# ML estimates for known or invented materials (not simulated directly)

[ML-r2SCAN meta-GGA] AuCaZn3 (I4mm): daylight transmission at 10 nm thickness = 30.7 %
[ML-r2SCAN+rVV10] C10H10Cs2O8S2 (P21/c): estimated direct gap E_g^dir = 3.25 eV
[ML-r2SCAN meta-GGA] Mg14ZnAl (P-6m2): unscreened plasma energy of the conduction electrons = 5.95 eV
[ML-r2SCAN meta-GGA] LaCo6Sn4 (P-6m2): interband ε_2 averaged over 800–2500 nm = 37.1
[ML-r2SCAN meta-GGA] H2N5NiSV11 (Cm): absolute DOS spin polarization at E_F = 1.0 %
[ML-r2SCAN+U] Ba4Na9Nb6Fe15O46 (P21): θ_CW = -598 K
[ML-r2SCAN meta-GGA] CaCu3Sn4Th2 (P-4m2): σ_abs/V for a small spherical nanoparticle in water at λ = 700–1350 nm = 4.49 μm²/μm³
[ML-r2SCAN+rVV10] ε-GaSe(0001)/Ba2ZnN2(001): interfacial dipole energy = 2.28 eV
[ML-r2SCAN meta-GGA] Ag2CuIn3Sc12 (C2/m): daylight transmission at 10 nm thickness = 32.2 %
[ML-HSE06 hybrid DFT] HfO6Ti2 (Fddd): volume per atom = 11.9 A^3/atom
[ML-r2SCAN meta-GGA] O24P6SrTi4 (R-3): birefringence Δn = 0.025
[ML-r2SCAN meta-GGA] Ag4CdSi2Te7 (Cc): maximum longitudinal piezoelectric voltage coefficient g_33* = 39 mV m/N
[ML-r2SCAN+rVV10] a-Ni-Si (40 at.% Si, balance Ni, density 2.572 g/cm³) (remark: a learned potential made the glass; the potential biases the coordination): average coordination number = 8.2
[ML-r2SCAN+rVV10] H4HfOSeZr (R3m): Poisson's ratio ν = 0.258
[ML-r2SCAN meta-GGA] Sr2Pd2Ge (Fdd2): E_coh with spin-orbit coupling = 3.85 eV/atom
[ML-r2SCAN meta-GGA] Ba2IrSr2 (P4/mmm): interband part of Im ε(ω) at a photon energy of 2 eV = 9.6
[ML-r2SCAN meta-GGA] Ge2KRb3Zn2 (Pm): E_coh with spin-orbit coupling = 1.92 eV/atom
[ML-r2SCAN meta-GGA] Bi2CrPtZr2 (I-42d), at 300 K: lattice contribution to the thermal conductivity with 100 nm grains = 3.35 W/m·K
[ML-r2SCAN+rVV10] BiCaO5Sb (Imm2): CB1–CB2 separation = 1.42 eV
[ML-r2SCAN+U] Sr3CoFeO6 (P1): vibrational Helmholtz free energy at 50 K = 53.8 meV atom⁻¹
[ML-r2SCAN+rVV10 shifted to the HSE06 gap] P4Rb2SbY (P2/m): RI at 589 nm = 3.58
[ML-r2SCAN meta-GGA] In2BaMo2O8 (P21/c): cohesive energy (E_coh) = 5.31 eV/atom
[ML-r2SCAN meta-GGA] HgNb8Pt3Sn8 (Immm): real part of the dielectric constant at a wavelength of 633 nm = 5.0
[ML-r2SCAN meta-GGA] Al4In3RhY2 (P-4m2): elastic tensor component C11 = 115 GPa
[ML-r2SCAN+rVV10] CdRbS3Tl (Cc): Poisson's ratio ν = 0.317
[ML-r2SCAN+U] Nd6O15Si2V (C2/c): vibrational Helmholtz free energy at 298 K = 40 meV atom⁻¹
[ML-r2SCAN meta-GGA] Zr14TaNb (Amm2): estimated E_g (with SOC) = 0.00 eV
[ML-r2SCAN+rVV10 shifted to the HSE06 gap] Fr4MgP2 (R-3m): long-wavelength index of refraction = 2.46
[ML-r2SCAN meta-GGA] Cl6Cs2NaY (R-3m): volume per atom = 31.5 A^3/atom
[ML-r2SCAN+rVV10] Br6Cs2RbSb (P2_1/c): energy of formation including the spin-orbit interaction = -1.53 eV/atom
[ML-r2SCAN meta-GGA] BaMgSn4 (Cmcm): g(E_F) = 0.442 per eV per atom
[ML-r2SCAN shifted to the HSE06 gap + spin-orbit coupling] Al4O8PbSr (Imm2): long-wavelength index of refraction = 1.80